Estimates for ideal, clean interfaces

crystal; theory; remark; work of separation [J/m²]
Ti₅Al₂C₃(0001) on top of V(111); surrogate r²SCAN+rVV10; -; 4.02
C2/m Ni3Sn4(20-1) on Fm-3m Co2FeAl(111); surrogate r²SCAN+rVV10; -; 3.47
Nb₂B₃(111) on top of TaNi₃(010); surrogate r²SCAN+rVV10; -; 4.48
P21/c MoO2(10-1) on Pm-3m ScPd3(110); surrogate r²SCAN+rVV10; -; 1.89
Fm-3m PaN(100) on P-31c Ti3O(10-10); surrogate r²SCAN+rVV10; -; 3.77
MnPd(110) on top of CaMg₂N₂(0001); surrogate r²SCAN+rVV10; this method failed a lab check: work of separation; 1.53
TiAl(001) on top of RbSmO₂(101̄1); surrogate r²SCAN+rVV10; this method failed a lab check: work of separation; 0.86
Ru₂Si(100) on top of YIr₂(110); surrogate r²SCAN+rVV10; -; 4.89
Fm-3m Co2FeAl(110) on Fd-3m LaRh2(100); surrogate r²SCAN+rVV10; -; 3.31
hexagonal C(0001) on top of SrS(100); surrogate r²SCAN+rVV10; this method failed a lab check: work of separation; 0.29
VTc(110) on top of Ac(111); surrogate r²SCAN+rVV10; -; 3.03
Al(100) on top of YPt₃(100); surrogate r²SCAN+rVV10; -; 5.47
Ni₃N(0001) on top of K₂HgO₂(001); surrogate r²SCAN+rVV10; this method failed a lab check: work of separation; 0.59
Si(110) on top of rhombohedral LaAlO₃(112̄0); surrogate r²SCAN+rVV10; -; 1.89
FeRh(110) on top of Po(100); surrogate r²SCAN+rVV10; -; 1.76
Cu₁₅Si₄(100) on top of YN(100); surrogate r²SCAN+rVV10; this method failed a lab check: work of separation; 1.94
α-MoB-type WB(110) covered by Sb(0001); surrogate r²SCAN+rVV10; this method has passed no lab check, and failed one on pairs that react; 1.04
Sr₄As₂O(110) on top of Ag₂BaSnS₄(010); surrogate r²SCAN+rVV10; -; 0.59
LaGa₂(101̄2) on top of LaMg₂(110); surrogate r²SCAN+rVV10; -; 2.17
Nb₅Te₄(110) on top of ZnAs(010); surrogate r²SCAN+rVV10; this method failed a lab check: work of separation; 0.73
TiTc(110) on top of Cu(100); surrogate r²SCAN+rVV10; -; 4.06
ZrPtGe(001) on top of BaHI(001); surrogate r²SCAN+rVV10; this method failed a lab check: work of separation; 0.51
Mn₂Au(001) on top of NbIr₃(110); surrogate r²SCAN+rVV10; -; 4.8
ZrH₂(101) on top of Ba₅Nb₄O₁₅(0001); surrogate r²SCAN+rVV10; this method failed a lab check: work of separation; 0.52